- In₅Cr₂Sn₅ intermetallic (C2/m): ML-r2SCAN formation energy 0.11 eV atom⁻¹